Surrogate-model predictions

Q: What does surrogate r2SCAN give for mobile interstitial Sn, q = 0 in ZnTe in F-43m (zinc-blende)?
A: The migration barrier is 0.64 eV.

Task: estimate the ML-r2SCAN result for the +4 state of diffusing Ti interstitials in Si3N4 (β-phase).
Answer: hopping barrier for long-range diffusion 0.55 eV

Q: What does ML-estimated r2SCAN give for Ni interstitial carrying total charge +1 in zircon, ZrSiO4?
A: The migration enthalpy is 0.37 eV.

Task: estimate the estimated r2SCAN result for interstitial Ti diffusion in GaN in P63mc (wurtzite, charge 0).
Answer: migration enthalpy 1.82 eV

Q: What does estimated HSE06 give for C-site Na with an adjacent C vacancy carrying total charge +1 in SiC in F-43m (3C)?
A: The activation energy for migration is 4.52 eV.

Q: What does ML-predicted r2SCAN give for K atom at an interstitial site carrying total charge +1 in SnO2 (rutile)?
A: The migration barrier is 0.35 eV.

Q: What does ML-r2SCAN give for Pt_int in the +2 charge state in BN in P63/mmc (hexagonal)?
A: The diffusion barrier is 0.59 eV.

Task: estimate the ML-predicted r2SCAN result for Hf on the Zr site paired with a Zr vacancy carrying total charge -4 in ZrO2 (tetragonal).
Answer: hopping barrier for long-range diffusion 3.12 eV

Task: estimate the ML-estimated HSE06 result for B in interstitial configuration in the +1 charge state in HfO2 in Pca21 (polar orthorhombic).
Answer: long-range migration barrier 1.25 eV

Task: estimate the ML-predicted r2SCAN result for Ge atom at an interstitial site carrying total charge +2 in fluorite CaF2.
Answer: hopping barrier for long-range diffusion 1.77 eV

Task: estimate the surrogate r2SCAN result for Ca(i)^+2 in YOF (rhombohedral).
Answer: long-range migration barrier 1.94 eV

Q: What does ML-HSE06 give for migration of interstitial As in WS2 in P63/mmc (bulk 2H, charge +1)?
A: The migration barrier is 0.78 eV.

Task: estimate the surrogate r2SCAN result for migration of interstitial strontium in Al2O3 in R-3c (corundum, charge +2).
Answer: migration enthalpy 2.85 eV

Q: What does estimated r2SCAN give for Au interstitial with charge -1 in rutile TiO2?
A: The rate-limiting migration barrier is 1.13 eV.

Task: estimate the surrogate r2SCAN result for Br atom at an interstitial site, q = +3 in Si in Fd-3m (diamond-cubic).
Answer: energy barrier for diffusion (excluding formation) 2 eV

Q: What does surrogate r2SCAN give for As in interstitial configuration carrying total charge +1 in Y3Al5O12 (garnet)?
A: The diffusion barrier is 0.8 eV.

Task: estimate the ML-estimated r2SCAN result for interstitially diffusing Sn with charge +4 in LaAlO3 (rhombohedral).
Answer: rate-limiting migration barrier 2.16 eV